Machine-learning estimates, not calculations

F on the O sublattice in the first coordination shell of one Na atom in an interstitial position in o-HfO2 [Pca21] was studied in ML-estimated HSE06 (remark: shallow levels aren't counted), where its depth of the 0/-2 level below the CBM equals 0.59 eV.
Substitutional In on the La site and a single O vacancy side by side in hexagonal La2O3 [P-3m1] was studied in surrogate HSE06 (remark: shallow levels aren't counted), where its 0/-2 thermodynamic level below the CBM equals 0.6 eV.
A complex of a single Sn atom replacing Zr and a single Ge atom replacing Zr at nearest-neighbour separation in monoclinic ZrO2 was studied in surrogate HSE06 (remark: shallow levels aren't counted), where its 0/-2 level below the conduction band minimum equals 1.48 eV.
Within ML-predicted HSE06, the Fe_i-Fe_i pair in zinc-blende GaAs [F-43m] (remark: shallow levels aren't counted) is found to have a distance of the +2/+1 level below the conduction band of 0.86 eV.